Estimates, from a fitted model

ML-estimated lattice constant a [nm]
P-3 RbV2Co5ClO10 is 0.828
Fm-3m CuGeIrPt is 0.5866
I41/a NaB(CSb)4 is 0.894
I-42m Zn0.18Fe0.82Cu2GeSe4 is 0.5660
Pm-3m Sm3AuN is 0.4843
P4/mbm Sm0.72Ge2Mg2.28 is 0.638
Ia-3d Eu3In5O12 is 1.316
R-3m Pb3Cr2O8 is 0.686